Machine-learning estimates for known or invented materials (not first-principles results)

RbScTe2 in R-3m | ML-r2SCAN+rVV10 | electron effective mass: 0.67 mₑ
Ba6CaPb(BO3)6 in R-3 | ML-DFT (r2SCAN) | bulk modulus: 73 GPa
AgReO2F4 in P-421m | ML-r2SCAN+rVV10 | shear modulus: 9.2 GPa
junction between β-(In0.25Ga0.75)2O3 and β-AlIn0.25Ga0.75O3, pseudomorphic on β-Al0.5In0.5GaO3(−201) | an ML model of a dielectric-dependent hybrid + SOC (remark: this method failed a lab check) | VBM of β-In0.5Ga1.5O3 relative to β-AlIn0.25Ga0.75O3: 0.31 eV
amorphous Sb13Si8S79 | ML-r2SCAN+D3 (remark: a learned potential made the glass) | form. energy: -0.15 eV per atom
Ba3HfF10 in Cmcm, Nb(Hf) | ML-r2SCAN with HSE06 band edges (remark: further charges may be stable) | (0/+1) charge transition level above the VBM: 4.92 eV
Si0.37Mg0.33Al0.2La0.1O1.52 glass | ML-DFT (r2SCAN) (remark: a learned potential made the glass) | predicted Eg (with band tails): 4.25 eV
YTi2Rh3 in P4/mmm | ML-DFT (r2SCAN) | formation energy from the elements: -0.83 eV per atom
(011) Cu8Ga7MoO16 surface in P1 | ML-DFT (r2SCAN) | E_ads of H2O (r2SCAN): -1.00 eV
Sr3IrIn3 in C2/m | ML-DFT (r2SCAN) | shear modulus: 17.2 GPa
Be(0001)–YVO4(110) (zircon type) interface | ML-r2SCAN+rVV10 (remark: this method failed a lab check) | ideal work of separation: 0.87 J m-2
amorphous Sn58Nb28As14 oxide | ML-r2SCAN+rVV10 (remark: a learned potential made the glass) | mass density ρm: 5.61 g cm⁻³
V2Co3Pt in Cmmm | ML-DFT (r2SCAN) | bare plasma frequency ωpl: 3.10 eV
MgTaVCoIr2Sb3 in Cc | ML-DFT (r2SCAN) | predicted bandgap: 0.79 eV
ZrNbGa in P4/nmm | ML-hybrid DFT (HSE06) | predicted bandgap: 0.00 eV
Be2SnHfP4 in I-4, V(P) | ML-r2SCAN with HSE06 band edges (remark: further charges may be stable) | acceptor ionization energy (-1/0): 1.20 eV
Fm-3m CaF2(111) on Pm-3m Mg3NF3(100) | ML-r2SCAN+rVV10 with HSE06 band edges | VBM of CaF2 relative to Mg3NF3: -4.10 eV
Hf2MnIr in P4/mmm | ML-DFT (r2SCAN) | predicted bandgap: 0.00 eV
Mg3Fe3O14 in Cmmm, (131) surface | an ML model of the study of adsorption in HSE06+D4 (starting from r2SCAN's structures) | HSE06+D4 adsorption energy of sulfur: -0.07 eV
Sc0.62Zr0.23Ti0.15O1.69 glass | ML-r2SCAN+rVV10 (remark: a learned potential made the glass) | mass density ρm: 4.33 g cm⁻³
(201) CuCdInHf3 surface in C222 | ML-DFT (r2SCAN) | specific surface energy: 1.62 J m-2
ZrMo2 on diamond(001) | ML-r2SCAN with HSE06 band edges (remark: this method failed a lab check) | Ec − EF at the interface: 3.99 eV
VInFeBO7 in R-3m | ML-DFT (r2SCAN) | electron effective mass: 7.7 mₑ
Ti(0001) on Sn-ended CaSnO3(010) (orthorhombic perovskite structure) | ML-r2SCAN+rVV10 with HSE06 band edges | Ec − EF at the interface: 0.56 eV
HfTaO4 in I4_1md | ML-r2SCAN, quasi-harmonic to first order | average linear CTE at 300 K (r2SCAN): 2.1 10⁻⁶/K
(10-10) Ba3GaN3 surface in P6_3/m, from the bulk band edges | ML-hybrid DFT (HSE06) | VBM depth below vacuum: 2.61 eV
Sr2PtZrO6 in P2_1/c | ML-DFT (r2SCAN) | shear modulus: 78 GPa
Ca2SnO4 in I4/mmm, Ca(i) | ML-r2SCAN with HSE06 band edges (remark: further charges may be stable) | (0/+1) charge transition level above the VBM: 4.41 eV
1L InSe contacted by ZrSiS | ML-r2SCAN+rVV10 | unrelaxed work of separation W_sep: 0.30 J m-2
P42/nmc HfO2(101) on Fd-3m Ge(111), fit 3 | ML-r2SCAN+rVV10 with HSE06 band edges | VBM of HfO2 relative to Ge: -4.17 eV
CaO3 in Aea2 | ML-DFT (r2SCAN) | formation energy from the elements: -1.55 eV per atom
(010) ScZr2Rh surface in Immm | ML-DFT (r2SCAN) | E_vac − EF: 3.79 eV